Estimates, from a fitted model

For each compound: ML-estimated band gap [eV]; ML-estimated bulk modulus [gigapascals]; ML-estimated room-temperature thermal conductivity [W/(cm K)]; ML-estimated Hill shear modulus [GPa]
orthorhombic K8GeTe6 (space group #31) = 1.79 15 0.0075 6.6
CsI1.8Cl1.2 = 2.32 8 0.00412 4.7
Sr0.96La0.04SnO3 = 4.44 160 0.0382 80
Ca5In4Te4S7 = 2.19 39 0.0103 17
Sc2FeAg3AsSe7 = 0.88 58 0.0059 22
Cs3BS2.91As0.09 = 3.09 14 0.0055 6.3
PdP2S9 = 1.97 12 0.0377 7.7
Cu2GaInO5 = 2.44 150 0.060 56